compound & space group & system & theory & result \\
\hline
MgTi₂Ta & Cmmm & (201) surface & ML-r2SCAN & adsorption energy of CO by r2SCAN -3.34 eV \\
AlGa₂Fe & I4̄m2 & (112) surface & ML-RPBE & adsorption energy of H by RPBE -0.28 eV \\
Ta3In2 & I4/mmm & (100) surface & ML-RPBE & adsorption energy of H by RPBE -0.77 eV \\
GaCo₆Fe₅ & Immm & (001) surface & ML-RPBE & adsorption energy of H by RPBE -0.48 eV \\
Ga₄Nb₂Dy & I4/mmm & (112) surface & an ML model of the study of adsorption in HSE06+D4 (starting from r2SCAN's structures) & adsorption energy of O by HSE06+D4 -2.03 eV \\
NaBRhSe₃ & P6₃/mmc & (213̄0) surface & ML-RPBE & adsorption energy of S by RPBE -0.04 eV \\
Hf5Zr2TiCN5 & P3m1 & (01-11) surface & ML-r2SCAN & adsorption energy of H by r2SCAN -1.30 eV \\
In₃Y₁₀Te₃ & P6̄2m & (101̄0) surface & ML-r2SCAN & adsorption energy of F by r2SCAN -3.42 eV \\
Ca2ZnP2 & Cmc21 & (130) surface & ML-r2SCAN & adsorption energy of COOH by r2SCAN -0.85 eV \\
Mg₂Pt₃Fe₂ & Ibam & (112) surface & ML-r2SCAN & adsorption energy of N by r2SCAN -0.09 eV \\
FeLa2Sn3 & Cmmm & (001) surface & ML-RPBE & adsorption energy of H by RPBE -0.51 eV \\
NiSc₂ & I4/mmm & (116) surface & ML-RPBE & adsorption energy of H by RPBE -0.84 eV \\